Estimates, from a fitted model

# ML-estimated high-frequency dielectric constant; ML-estimated energy gap [electron volts]; ML-estimated bulk modulus [gigapascals]
Ge2Sb2S4Se: 11.3, 1.51, 32
Hg0.64Fe0.36Te: 15.2, 0.45, 36
Ba5SrO6: 3.80, 4.10, 77
manganese tribromide: 4.76, 1.83, 16
Bi6DyPO13: 5.1, 3.26, 75
NiCaS2: 9.3, 0.54, 60
LaSrAsO: 7.2, 1.55, 65
Fe12TiBaSi3S27: 9.1, 0.68, 53
Hf0.98Zr0.02S2: 7.0, 1.93, 38
V4SnS8: 12.7, 0.24, 77
FeSrPrO4: 4.86, 2.22, 140
Co2Al2BaO7 [#155]: 3.49, 2.40, 100
BaHo2Se4: 6.1, 2.20, 56
TlHoSe2: 7.8, 1.50, 43
Ni3CrSe2O4: 7.5, 0.99, 100
BeNa3F5: 1.72, 9.89, 41
NbNd3Ge2O11: 4.05, 3.95, 130
Mg1.9Cu1.1As2O8: 3.06, 3.16, 77
CdLa2O9SiTb2: 3.73, 4.66, 130
Gd2PbO4: 4.85, 3.57, 90
Sm6MnS10: 7.2, 2.04, 76
Ti4Sr3CaO12: 5.3, 3.28, 170
YbNO4 [#225]: 3.12, 4.01, 76
BiZn5Te4AsSe4: 9.5, 1.01, 39
FeAl2S4 [#227]: 6.2, 1.96, 80
Se0.96O0.04: 8.4, 1.90, 14
Sr2Mg3Br2O4: 3.21, 5.63, 67
BMnAsO: 8.0, 1.30, 80
Pb3CoNb2O9 [Pm-3m]: 6.1, 2.24, 120
Ti2CuO5: 5.2, 2.26, 150
HfNdO3: 4.64, 2.63, 170
K0.8Na0.2C3: 3.21, 3.37, 32